Rough figures, taken from calculations and perturbed at random.

Approximate hybrid DFT (HSE06) metastable transition level below conduction band (0/-1) for S on O's site next to interstitial H in monoclinic HfO2 (P21/c) (remark: a level of S_O–H_i may be missing): about 3.13 eV.
Note that the approximate hybrid DFT (HSE06) metastable transition level below conduction band (+2/+1) for O-site N complexed with the Li interstitial in monoclinic HfO$_2$ is about 4.00 eV.
Next is O-site C complexed with Zr-site Ge in monoclinic ZrO$_2$ (P2$_1$/c, monoclinic), where approximate hybrid DFT (HSE06) puts the metastable transition level below conduction band (+3/+2) at 2.77 eV.
For O-site C complexed with Ga-site Zn in monoclinic Ga$_2$O$_3$, the metastable transition level below conduction band (+4/+3) at the approximate hybrid DFT (HSE06) level of theory is about 3.42 eV.
The approximate hybrid DFT (HSE06) metastable transition level below conduction band (0/-1) for Al-site Ge complexed with an O interstitial in corundum (Al$_2$O$_3$) is 4.67 eV.
The approximate hybrid DFT (HSE06) number for the metastable transition level below conduction band (0/-1) of Si-site B complexed with Si-site P in beta-Si$_3$N$_4$ is about 0.80 eV.
Evaluating the metastable transition level below conduction band (-1/-2) for O-site S complexed with Hf-site Sn in monoclinic HfO$_2$ (P2$_1$/c, monoclinic) (remark: a level of S_O–Sn_Hf may be missing) with approximate hybrid DFT (HSE06) gives about 1.63 eV.
The approximate hybrid DFT (HSE06) data give the metastable transition level below conduction band (-3/-4) for Hf-site La complexed with Si-site P in hafnon (HfSiO$_4$) (remark: La_Hf–P_Si(-4) has rearranged away from the named sites; some electrons of La_Hf–P_Si(-4) may be the host's own; La_Hf–P_Si(-4) may not be converged) as about 0.5 eV.
At the approximate hybrid DFT (HSE06) level, the metastable transition level below conduction band (-2/-3) for Hf-site Sr complexed with Hf-site Y in monoclinic HfO$_2$ is about 4.94 eV.
In the case of substitutional Al complexed with the O interstitial in diamond cubic Si (Fd$\bar{3}$m, cubic), the metastable transition level below conduction band (+1/0) from approximate hybrid DFT (HSE06) is 0.2 eV.
